Machine-learning estimates, not calculations

hexagonal WN (101̄2)/cubic GaP (110) junction
functional: surrogate r2SCAN+rVV10
remark: this method failed a lab check: work of separation
W_sep: 2.5 J m⁻²

pyrite-type PdSb₂ (111)/chalcopyrite-type CuPN₂ (100) junction
functional: surrogate r2SCAN+rVV10
remark: this method failed a lab check: work of separation
W_sep: 2.3 J m⁻²

cubic YPd₃ (100)/L-Mg₂NF (001) junction
functional: surrogate r2SCAN+rVV10
remark: this method failed a lab check: work of separation
W_sep: 2 J m⁻²

hexagonal Ru₂B₃ (101̄0)/cubic GaSb (110) junction
functional: surrogate r2SCAN+rVV10
remark: this method failed a lab check: work of separation
W_sep: 1.8 J m⁻²

NiAs-type RhTe (101̄0)/trigonal SrMg₂Sb₂ (0001) junction
functional: surrogate r2SCAN+rVV10
remark: this method failed a lab check: work of separation
W_sep: 0.6 J m⁻²

tetragonal InPS₄ (100)/hexagonal GaN (101̄0) junction
functional: surrogate r2SCAN+rVV10
W_sep: 0.6 J m⁻²

L12 TmIn₃ (100)/hexagonal ZrB₂ (0001) junction
functional: surrogate r2SCAN+rVV10
W_sep: 3.5 J m⁻²

Fm-3m Pd(110) on Fd-3m Ge(110)
functional: surrogate r2SCAN+rVV10
remark: this method failed a lab check: work of separation
W_sep: 4 J m⁻²

tetragonal CdSnAs₂ (101)/cubic antiperovskite Na₃OCl (110) junction
functional: surrogate r2SCAN+rVV10
W_sep: 0.7 J m⁻²

Pm-3m HoTl(110) on Fm-3m HfC(100)
functional: surrogate r2SCAN+rVV10
W_sep: 2 J m⁻²

α-Li₂O (111)/rhombohedral ZnSnF₆ (011̄2) junction
functional: surrogate r2SCAN+rVV10
W_sep: 0.4 J m⁻²

tetragonal MnGa (001)/CsCl-type TbMg (100) junction
functional: surrogate r2SCAN+rVV10
W_sep: 3 J m⁻²

cubic GaAs (110)/orthorhombic CaZrO₃ (010) junction
functional: surrogate r2SCAN+rVV10
W_sep: 0.9 J m⁻²

hexagonal Sm (0001)/trigonal BaMg₂As₂ (0001) junction
functional: surrogate r2SCAN+rVV10
remark: this method failed a lab check: work of separation
W_sep: 1.3 J m⁻²

CsCl-type YAg (111)/rhombohedral Y₂C (0001) junction
functional: surrogate r2SCAN+rVV10
W_sep: 2.1 J m⁻²

cubic YH₂ (110)/bcc Cr (111) junction
functional: surrogate r2SCAN+rVV10
W_sep: 2.3 J m⁻²